Estimated by a model fitted to DFT

At the surrogate r2SCAN+rVV10 level, the P4/mmm MnAl(001)/P63mc MoN(10-10) interface shows a work of separation of 3.9 J/m².

According to surrogate r2SCAN+rVV10, the Fd-3m YRh2(100)/Pm-3m YAg(110) interface has a work of separation of 3.2 J/m².

According to surrogate r2SCAN+rVV10, the P-6m2 MoP(10-10)/P63/m Nb3Te4(10-10) interface has a work of separation of 1.5 J/m².

According to surrogate r2SCAN+rVV10, the Fm-3m LaMg3(111)/F-43m Li2AgSb(110) interface (remark: this method failed a lab check: work of separation) has a work of separation of 1.4 J/m².

According to surrogate r2SCAN+rVV10, the Im-3m Mo(100)/Fdd2 Ba3P4(010) interface (remark: this method failed a lab check: work of separation) has a work of separation of 2.3 J/m².

At the surrogate r2SCAN+rVV10 level, the Pm-3m LaZn(110)/P63/mmc AuSn(0001) interface shows a work of separation of 2.5 J/m².

According to surrogate r2SCAN+rVV10, AgMg(110) on top of Zr-ended Zr2SnC(0001) (remark: this method has passed no lab check, and failed one on pairs that react) has a work of separation of 2.7 J/m².

According to surrogate r2SCAN+rVV10, the P63/mmc Sm(0001)/P63mc AlN(10-10) interface (remark: this method failed a lab check: work of separation) has a work of separation of 2.4 J/m².

According to surrogate r2SCAN+rVV10, the Cmcm V2B3(111)/Pm-3m CoGa(110) interface has a work of separation of 3.3 J/m².

At the surrogate r2SCAN+rVV10 level, the Pna21 BiInO3(010)/Fm-3m Mg2Sn(110) interface shows a work of separation of 1.9 J/m².

At the surrogate r2SCAN+rVV10 level, the I4/mmm Y2BiO2(001)/Amm2 BaTiO3(010) interface (remark: this method failed a lab check: work of separation) shows a work of separation of 1.7 J/m².

According to surrogate r2SCAN+rVV10, the P63/mmc Ti3AlC2(0001)/P-31c Ti6O(0001) interface has a work of separation of 4.5 J/m².

According to surrogate r2SCAN+rVV10, the Fm-3m Cu(111)/F-43m HfPdSn(100) interface (remark: this method failed a lab check: work of separation) has a work of separation of 2.5 J/m².

At the surrogate r2SCAN+rVV10 level, Ti(0001) on Ti5Si3(10−10) (Mn5Si3 structure) (remark: this method has passed no lab check, and failed one on pairs that react) shows a work of separation of 4.3 J/m².

At the surrogate r2SCAN+rVV10 level, Nb(110) on top of ZnTiO3(0001) (remark: this method failed a lab check: a work of adhesion's change between two substrates) shows a work of separation of 1.7 J/m².

At the surrogate r2SCAN+rVV10 level, Pnma Nb2C(201) on P6/mmm TaB2(10-11) shows a work of separation of 3.6 J/m².

At the surrogate r2SCAN+rVV10 level, I4/mmm TiAl3(112) on P-3m1 Ni2In3(0001) shows a work of separation of 2 J/m².

At the surrogate r2SCAN+rVV10 level, Nb(110) on top of La2SiO5(100) (remark: this method failed a lab check: a work of adhesion's change between two substrates) shows a work of separation of 1.5 J/m².

According to surrogate r2SCAN+rVV10, the P4/mmm K2PdCl4(001)/P42/mcm AgTaF6(001) interface has a work of separation of 0.7 J/m².

At the surrogate r2SCAN+rVV10 level, the F-43m CdSe(110)/P-43n Ag3PO4(110) interface shows a work of separation of 0.8 J/m².

According to surrogate r2SCAN+rVV10, the R-3c Al2O3(01-12)/R-3m Ba2PCl(0001) interface has a work of separation of 0.6 J/m².

According to surrogate r2SCAN+rVV10, the P4/mmm BaNb4O6(001)/Im-3m Ir3Ge7(100) interface has a work of separation of 1.3 J/m².

According to surrogate r2SCAN+rVV10, Ag(001) on top of Ta-ended tungsten carbide-structured TaN(10−11) (remark: this method has passed no lab check, and failed one on pairs that react) has a work of separation of 2.8 J/m².

At the surrogate r2SCAN+rVV10 level, Li(110) on top of TiAl-ended Ti3AlN(001) (remark: this method has passed no lab check, and failed one on pairs that react) shows a work of separation of 1.7 J/m².

At the surrogate r2SCAN+rVV10 level, the Pm-3m Ba3SnO(100)/P6/mmm YB2(11-20) interface shows a work of separation of 1.7 J/m².

At the surrogate r2SCAN+rVV10 level, the Fm-3m CoSi2(111)/I4/mcm Hf2Si(101) interface shows a work of separation of 3.6 J/m².

According to surrogate r2SCAN+rVV10, the Pm-3m NiAl(110)/I4/mmm ZrH2(101) interface has a work of separation of 2.4 J/m².

According to surrogate r2SCAN+rVV10, the Pmn21 Cu2MgSiSe4(110)/C2/m HgCdO2(100) interface has a work of separation of 0.8 J/m².

According to surrogate r2SCAN+rVV10, the R-3m RbTmO2(0001)/R-3c InF3(01-12) interface has a work of separation of 0.5 J/m².

According to surrogate r2SCAN+rVV10, the R32 Ni3S2(21-31)/R-3m KYS2(10-14) interface (remark: this method failed a lab check: work of separation) has a work of separation of 0.8 J/m².

According to surrogate r2SCAN+rVV10, the Pnma Pt3Ge2(001)/Pnma ZrPtGe(100) interface has a work of separation of 3.5 J/m².

According to surrogate r2SCAN+rVV10, the Pmmn Cu3Sn(100)/R-3m KLaTe2(0001) interface (remark: this method failed a lab check: work of separation) has a work of separation of 0.3 J/m².